Rough figures, taken from calculations and perturbed at random

When a complex of F at an interstitial site and the Cl_O substitutional defect at nearest-neighbour separation in monoclinic ZrO2 is calculated with approximate HSE06, the +2/0 ionization level above the VBM is 1.75 eV. We ran approximate HSE06 on a single Al atom replacing Ge with Hf at a site normally held by Ge as its nearest neighbour in quartz-type GeO2 and found that its 0/-1 charge-state transition energy above the VBM is 1.56 eV. When C on O's site next to La on Hf's site in polar orthorhombic HfO2 is calculated with approximate HSE06 (remark: the host may rearrange around C_O–La_Hf(+5); C_O–La_Hf(+5) may not be converged), the +5/+1 ionization level above the VBM is 2.68 eV. When the P_Si substitutional defect and the P_Si substitutional defect side by side in zircon-type HfSiO4 is calculated with approximate HSE06, the location of ε(0/-2) above the valence band edge is 6.07 eV. When substitutional Cl on the S sublattice next to a Mo vacancy in molybdenite (MoS2) [P63/mmc] is calculated with approximate HSE06 (remark: Cl_S–v_Mo(-3) may not be converged), the transition level above valence band (-2/-3) is 1.33 eV. We ran approximate HSE06 on one O atom in place of a host N atom and substitutional Li on the Al site on neighbouring sites in wurtzite AlN and found that its (+1/0) level measured from the valence band maximum is 0.69 eV. When the Ga_Al substitutional defect directly beside the Al monovacancy in θ-Al2O3 is calculated with approximate HSE06 (remark: Ga_Al–v_Al(-3) may not be converged), the -2/-3 thermodynamic level (from VBM) is 1.92 eV. We ran approximate HSE06 on Ti on the Hf site beside Ga replacing a Hf atom in Hf0.5Zr0.5O2 in hafnia's polar orthorhombic form, with Hf and Zr in alternate (001) planes (remark: the host may rearrange around Ga_Hf–Ti_Hf(+1)) and found that its +1/0 thermodynamic level (from VBM) is 0.26 eV. We ran approximate HSE06 on Hf on In's site next to interstitial F in InGaZnO4 [P2/m] (an ordered alloy) (remark: Hf_In–F_i(+2) can rearrange into a lower defect; the host may rearrange around Hf_In–F_i(+1); Hf_In–F_i can rearrange into a lower defect) and found that its energy of the +2/+1 transition above the valence band top is 0.25 eV. When a nearest-neighbor pair of Ti on the Si site and C substituting for Si in beta-Si3N4 [P63/m] is calculated with approximate HSE06, the transition level for +1/0 relative to the VBM is 0.83 eV. When boron on the magnesium site next to a missing magnesium atom in rock-salt MgO is calculated with approximate HSE06, the transition level above valence band (+1/0) is -0.24 eV. When a complex of a N_O substitution and substitutional N on the O sublattice in quartz (SiO2) [P3221] is calculated with approximate HSE06 (remark: the host may rearrange around N_O–N_O(+3); N_O–N_O(+3) may not be converged; the host may rearrange around N_O–N_O(+2)), the +3/+2 charge-state transition energy above the VBM is 0.84 eV. We ran approximate HSE06 on the Si_Y-Si_Y complex in cubic Y2O3 [Ia-3] (remark: the host may rearrange around Si_Y–Si_Y(+4)) and found that its energy of the +4/+3 transition above the valence band top is 0.76 eV. When the first-neighbour pair formed by an interstitial H atom and Be occupying one Si site in 4H-SiC is calculated with approximate HSE06, the 0/-1 level, VBM-referenced is 0.26 eV. We ran approximate HSE06 on a Mg_In substitution paired with molybdenum replacing an indium atom in bixbyite In2O3 (remark: at or just beyond a band edge in HSE06) and found that its thermodynamic charge transition level (+1/0) from the valence band is 2.71 eV. When a single Ge atom replacing C with O substituting for C as its nearest neighbour in diamond is calculated with approximate HSE06, the -1/-2 level relative to the VBM is 5.06 eV. When the 1NN complex of N occupying one O site with the H_i defect in orthorhombic Si2N2O is calculated with approximate HSE06, the +1/0 thermodynamic level (from VBM) is 0.16 eV. We ran approximate HSE06 on a complex of the B-on-N substitution and Mg occupying one B site at nearest-neighbour separation in h-BN [P63/mmc] and found that its +1/0 charge-state transition energy above the VBM is 2.81 eV. We ran approximate HSE06 on a nearest-neighbor pair of S substituting for As and a B_Ga substitution in zinc-blende GaAs [F-43m] and found that its ε(+1/0) − E_V is 1.04 eV. We ran approximate HSE06 on Se on Si's site next to interstitial Cl in diamond cubic Si [Fd-3m] and found that its ε(+1/0) − E_V is 1 eV. When oxygen on the fluorine site next to oxygen in place of one fluorine atom in fluorite CaF2 is calculated with approximate HSE06, the +2/+1 level relative to the VBM is 2.21 eV. We ran approximate HSE06 on As on the B sublattice in the first coordination shell of the Si_B substitutional defect in cubic BAs and found that its thermodynamic +1/0 level above the valence band is 1.32 eV. When one Ga atom in place of a host Sn atom and one Ga atom in place of a host Sn atom side by side in rutile SnO2 is calculated with approximate HSE06 (remark: the host may rearrange around Ga_Sn–Ga_Sn(+1)), the transition level above valence band (+1/0) is 0.1 eV. When the first-neighbour pair formed by Al at a site normally held by Zn and the Zn monovacancy in zinc-blende ZnS [F-43m] is calculated with approximate HSE06 (remark: the host may rearrange around Al_Zn–v_Zn(+1)), the transition level above valence band (+1/-1) is 1.09 eV.